Estimated by a model fitted to DFT

Within estimated HSE06, the Ge_Al substitutional defect and interstitial C on neighbouring sites in α-Al2O3 is found to have a pair binding energy at total charge +2 of -0.24 eV.
Within ML-HSE06, Cu at an interstitial site paired with Cu substituting for Si at nearest-neighbour distance in diamond cubic Si (Fd-3m) is found to have a charge-neutral pair binding energy of 1.59 eV.
Within ML-estimated HSE06, Fe occupying one Ga site and the O_As substitutional defect on neighbouring sites in zinc-blende GaAs (F-43m) (remark: shallow levels aren't counted) is found to have a 0/-2 charge-state transition energy above the VBM of 1.3 eV.
Within ML-predicted HSE06, the Se_O substitutional defect as a nearest neighbour of the N-on-O substitution in monoclinic Ga2O3 (remark: shallow levels aren't counted) is found to have a +4/+3 ionization level above the VBM of 0.55 eV.